Estimates, from a fitted model

For each compound: ML-estimated band gap [eV]; ML-estimated characteristic Debye temperature [K]; ML-estimated melting point [K]; ML-estimated linear thermal expansion coefficient [10⁻⁶/K]
Ho2MnNi0.25Co0.75O6 is 1.48, 429, 1900, 10
Ag1.8Cu1.2PS4 is 2.44, 241, 1000, 10
Ba3Dy2P4Se16 is 2.18, 185, 1200, 15
Pt(BrO3)2 is 2.36, 218, 580, 27
YB(SbO4)2 is 3.63, 444, 1600, 6.7
Li0.75Na0.25CoPO4 is 4.32, 556, 1300, 14
K2TeBr5.9Cl0.1 is 2.05, 138, 890, 38
TlAlS2 is 2.74, 200, 1100, 12